Surrogate-model predictions

* polar orthorhombic HfO2 (Pca21), Lu_Hf-Sc_Hf pair: ML-predicted HSE06 (remark: shallow levels aren't counted) transition level above valence band (+2/+1) 0.41 eV